{"compound": "CaGeTe2", "space_group": "No. 166", "method": "ML-HSE06", "predicted band gap [eV]": 1.9}
{"compound": "amorphous Al2O3–Ba3Ta interface", "method": "ML-r²SCAN", "remark": "a learned potential made the glass; this method failed a lab check", "Φm,eff [eV]": 3.3}
{"compound": "Fm-3m YSb(100) on R3c LiTaO3(11-20)", "method": "ML-r2SCAN+rVV10", "remark": "this method failed a lab check", "work of interfacial separation [J m⁻²]": 1.1}
{"compound": "P63/mmc LiNbO2(0001) on P-4m2 Ga2AsP(001) [zincblende (100)]", "method": "ML-r2SCAN+rVV10", "remark": "this method failed a lab check", "work of interfacial separation [J m⁻²]": 1.2}
{"compound": "Dy2O3 (dysprosia)", "space_group": "No. 164", "system": "fluorine on the oxygen site", "method": "ML-DD-RSH-CAM", "remark": "further charges may be stable; 4f levels left out", "transition level ε(+/0) measured from the VBM [eV]": 6.3}
{"compound": "Mg2HfIr3Sn4", "space_group": "No. 166", "method": "ML-r²SCAN", "plasma frequency [eV]": 3.8}
{"compound": "TeO2(101) with an Os(0001) overlayer", "method": "ML-r2SCAN+rVV10 with HSE06 band edges", "Schottky barrier Φn [eV]": 2.0}
{"compound": "R-3m Cs2O(0001) on Amm2 BaTiO3(010)", "method": "ML-r2SCAN+rVV10", "remark": "this method failed a lab check", "work of interfacial separation [J m⁻²]": 0.4}
{"compound": "Li2MgGa", "space_group": "No. 215", "method": "ML-r²SCAN", "intrinsic resistivity at 300 K [μΩ-cm]": 10}
{"compound": "amorphous HfSiO4–BePt interface", "method": "ML-r²SCAN", "remark": "a learned potential made the glass; this method failed a lab check", "Φm,eff [eV]": 4.5}
{"compound": "Mn3AlTe6", "space_group": "No. 6", "method": "ML-HSE06", "predicted band gap [eV]": 0.0}
{"compound": "(0001) Cs2SnSe2 surface", "space_group": "No. 166", "method": "ML-r2SCAN+rVV10", "ionization energy [eV]": 2.4}